Within ML-r²SCAN+rVV10, a eulytite-type Bi4Ge3O12(110)/cubic PbTiO3(110) stack, coincidence cell 2 (remark: this method failed a lab check) is found to have a W_sep of 1.25 J m⁻².
Within ML-HSE06 with spin–orbit coupling, the Al0.5625Ga0.4375As0.8125P0.1875/Al0.25Ga0.75As0.5625Sb0.4375 heterojunction (substrate: GaAs(001)) (remark: this method failed a lab check) is found to have a conduction-band edge of Al0.25Ga0.75As0.5625Sb0.4375 above that of Al0.5625Ga0.4375As0.8125P0.1875 of 0.09 eV.
Within ML-r2SCAN, an Ag3Y/amorphous ZrO2 stack (remark: a learned potential made the glass; this method failed a lab check) is found to have a Φ_m,eff of 3.64 eV.
Within ML-r²SCAN with HSE06 band edges, the interface between ScGa2 and CdS(000-1) (remark: this method failed a lab check) is found to have a barrier height Φ_Bn of 0.25 eV.